Estimated by a model fitted to DFT

Te on interstitial sites [+2] in TiO2 (space group I41/amd) (anatase) was studied in ML-estimated r2SCAN, where its migration barrier equals 1.24 eV.
N at an interstitial site paired with P at a site normally held by Si at nearest-neighbour distance in beta-Si3N4 (space group P63/m) was studied in ML-estimated HSE06, where its neutral binding energy equals 3.81 eV.
The nearest-neighbour configuration of H at an interstitial site and the Sc-on-Si substitution in silicon was studied in ML-predicted HSE06, where its energy lowering upon pairing, Sc_Si(-1) + H_i(+1) → Sc_Si–H_i(0) equals 1.26 eV.
A nearest-neighbor pair of boron at a silicon site and silver in place of one carbon atom in 4H-SiC was studied in ML-estimated HSE06 (remark: shallow levels aren't counted), where its (-2/-3) level measured from the valence band maximum equals 2.86 eV.
Within surrogate r2SCAN, yttrium migration by the interstitial mechanism in SiGe (space group F-43m) (ordered zinc-blende, charge +1) is found to have a diffusion barrier of 1.81 eV.
Within surrogate HSE06, a vacancy left by a missing B atom and Al at a site normally held by B side by side in zinc-blende BAs is found to have a binding energy (Fermi level at mid-gap) of 0.56 eV.
Within ML-predicted HSE06, B substituting for Si in the first coordination shell of Fe at an interstitial site in low quartz (SiO2) is found to have a binding energy (positive if they attract) (B_Si(-1) + Fe_i(0) → B_Si–Fe_i(-1)) of 0.31 eV.
Substitutional Ag on the C site next to substitutional Al on the C site in cubic diamond (C) was studied in estimated HSE06, where its binding energy associated with Ag_C(+1) + Al_C(-1) → Ag_C–Al_C(0) equals 4.53 eV.
Within ML-predicted r2SCAN, diffusing H interstitials, q = -1 in LiTaO3 (space group R3c) (rhombohedral) is found to have a long-range migration barrier of 0.71 eV.
The F_S-Cl_i pair in bulk 2H-WS2 was studied in ML-HSE06, where its complex binding energy with E_F at the valence band's top equals 0.05 eV.
Substitutional Sc on the Mg site next to I occupying one O site in periclase (MgO) was studied in ML-estimated HSE06, where its binding energy (Fermi level at the valence band's top) equals -1.04 eV.
K on Sn's site next to interstitial vanadium (V, which isn't a vacancy) in rutile SnO2 (space group P42/mnm) was studied in ML-predicted DFT-HSE06 (remark: shallow levels aren't counted), where its (-/0) defect level above the top of the valence band equals 2.57 eV.
Within ML-estimated HSE06, a Cl atom occupying an O site paired with a Co interstitial in cuprite Cu2O is found to have a binding energy of the pair in charge state +1 of 0.58 eV.
Within ML-HSE06, Ti substituting for Hf immediately neighbouring Be substituting for Hf in monoclinic HfO2 is found to have a charge-conserving binding energy for Be_Hf(-2) + Ti_Hf(0) → Be_Hf–Ti_Hf(-2) of 0.32 eV.
The In_Al-N_i complex in wurtzite AlN was studied in ML-HSE06, where its binding energy (positive if they attract) (In_Al(0) + N_i(-3) → In_Al–N_i(-3)) equals 0.2 eV.
Within estimated HSE06, the 1NN complex of a single P atom replacing W with the F-on-Se substitution in 2H-WSe2 (space group P63/mmc) (remark: shallow levels aren't counted) is found to have a (0/-1) level measured from the valence band maximum of 1.38 eV.
Cl substituting for S in the first coordination shell of Sn substituting for Mo in 2H-MoS2 was studied in ML-HSE06, where its binding energy evaluated at the valence band's top equals 0.61 eV.
Within ML-estimated HSE06, the Mg_Ga-Ti_Ga complex in zinc-blende GaSb is found to have a binding energy (positive if they attract) (Mg_Ga(-1) + Ti_Ga(+1) → Mg_Ga–Ti_Ga(0)) of 0.24 eV.
Within estimated HSE06, the Ag_Zn-Zr_In pair in InGaZnO4 (space group P2/m) (an ordered alloy) (remark: shallow levels aren't counted) is found to have a +1/0 ionization level above the VBM of 0.68 eV.
The Ti_Hf substitutional defect next to substitutional I on the O site in HfZrO4 (space group Pc) (an ordered alloy) was studied in ML-predicted HSE06, where its energy gain upon I_O(-1) + Ti_Hf(-2) → I_O–Ti_Hf(-3) equals 0.68 eV.
Substitutional Zr on the Ga sublattice paired with an extra, interstitial Fe atom in wurtzite GaN was studied in ML-HSE06, where its binding energy (positive if they attract) (Fermi level at mid-gap) equals -0.35 eV.
A Ga atom occupying an O site next to P on the In site in bixbyite In2O3 was studied in ML-HSE06 (remark: shallow levels aren't counted), where its +3/+1 thermodynamic level (from VBM) equals 1.56 eV.
Within ML-HSE06, molybdenum in place of one scandium atom beside beryllium substituting for scandium in cubic Sc2O3 is found to have a binding energy (attraction positive) for Be_Sc(-1) + Mo_Sc(0) → Be_Sc–Mo_Sc(-1) of 0.28 eV.
Li on Ga's site next to a vacancy of P in zinc-blende GaP was studied in ML-HSE06, where its fixed-charge binding energy for Li_Ga(-2) + v_P(+1) → Li_Ga–v_P(-1) equals 1.67 eV.
Within ML-estimated r2SCAN, the interstitial Ga atom with charge -1 in ZrSiO4 (space group I41/amd) (zircon-type) is found to have a migration barrier of 0.44 eV.
Within estimated HSE06, one La atom in place of a host Zn atom in the first coordination shell of interstitial Li in zinc-blende ZnS is found to have a binding energy, neutral complex from neutral partners of 1.15 eV.
A complex of a Ba_Zr substitution and a hafnium atom occupying a zirconium site in baddeleyite (ZrO2) was studied in surrogate HSE06, where its energy gain upon Ba_Zr(+1) + Hf_Zr(0) → Ba_Zr–Hf_Zr(+1) equals 0 eV.
Within estimated r2SCAN, S(Zr) diffusing via V(Zr) in ZrN (space group Fm-3m) (rock-salt) is found to have an energy barrier for diffusion (excluding formation) of 3.17 eV.
Within ML-predicted HSE06, a single Sr atom replacing Be and a single I atom replacing O on neighbouring sites in wurtzite BeO is found to have a pair binding energy (I_O(+2) + Sr_Be(+1) → I_O–Sr_Be(+3)) of 1.17 eV.
Be on Zn's site next to Zr on Zn's site in B4 ZnO was studied in ML-HSE06, where its binding energy (positive if they attract) (between neutral defects) equals 0.16 eV.
Within ML-estimated HSE06, an In_Zn substitution paired with Sn replacing a Zn atom in zinc-blende ZnSe is found to have a defect-pair binding energy for In_Zn(+1) + Sn_Zn(0) → In_Zn–Sn_Zn(+1) of 0.17 eV.
Within estimated HSE06, C on Ti's site next to Zr on Sr's site in tetragonal SrTiO3 (remark: shallow levels aren't counted) is found to have a transition level above valence band (+3/+2) of 0.42 eV.